Predictions of a model fitted to DFT (not calculations).

[ML-r²SCAN] tetragonal MgMo₅C₂ (space group I4/mcm): wavelength (dip in reflectance) = 432 nm
[ML-r²SCAN] cubic NbCuIrPt (space group F-43m): wavelength (dip in reflectance) = 567 nm
[ML-r²SCAN] Ni11Pd3PtRh18 (space group R-3c): wavelength (dip in reflectance) = 457 nm
[ML-r²SCAN] trigonal InY₂Au₂Sr (space group P-3m1): wavelength (dip in reflectance) = 497 nm
[ML-r²SCAN] Sr3Zn2Al3 (space group Cmcm): wavelength (dip in reflectance) = 479 nm
[ML-r²SCAN] tetragonal Rh₅Zr₄Mg (space group P4/mmm): wavelength (dip in reflectance) = 489 nm
[ML-r²SCAN] Sb2ScPd3As4 (space group P-4m2): wavelength (dip in reflectance) = 541 nm
[ML-r²SCAN] cubic AgCa₄Ta (space group F-43m): wavelength (dip in reflectance) = 549 nm
[ML-r²SCAN] TaNb9 (space group P4/mmm): wavelength (dip in reflectance) = 559 nm
[ML-r²SCAN] rhombohedral TiNbHfN (space group R3m): wavelength (dip in reflectance) = 487 nm
[ML-r²SCAN] tetragonal Al₂Au₂Ni₂NbTi (space group P-4m2): wavelength (dip in reflectance) = 675 nm
[ML-r²SCAN] orthorhombic ScY₃BSb₂ (space group Immm): wavelength (dip in reflectance) = 524 nm
[ML-r²SCAN] hexagonal Ir₂Eu₂O₇ (space group P6₃/m): wavelength (dip in reflectance) = 644 nm
[ML-r²SCAN] orthorhombic Rh₃Co₂Ge₃ (space group Pbam): wavelength (dip in reflectance) = 512 nm
[ML-r²SCAN] orthorhombic Nb₂NiLaN₄ (space group Cmcm): wavelength (dip in reflectance) = 454 nm
[ML-r²SCAN] tetragonal C₅NiPt₄ (space group P4/mmm): wavelength (dip in reflectance) = 466 nm
[ML-r²SCAN] CrGe3 (space group Pmma): wavelength (dip in reflectance) = 554 nm
[ML-r²SCAN] orthorhombic BSb₃ (space group Pmm2): wavelength (dip in reflectance) = 557 nm
[ML-r²SCAN] Ba2Pd6S3 (space group P-62m): wavelength (dip in reflectance) = 553 nm
[ML-r²SCAN] orthorhombic SnNiSc (space group Pnma): wavelength (dip in reflectance) = 469 nm
[ML-r²SCAN] orthorhombic CuMg₂La₃ (space group Cmmm): wavelength (dip in reflectance) = 520 nm
[ML-r²SCAN] orthorhombic Ga₄Pd₅Ca₂ (space group Fmmm): wavelength (dip in reflectance) = 437 nm
[ML-r2SCAN+rVV10] Sr2PdPt3Y4 (space group Pmma): wavelength (dip in reflectance) = 415 nm
[ML-r²SCAN] tetragonal LaNbMg (space group I4mm): wavelength (dip in reflectance) = 550 nm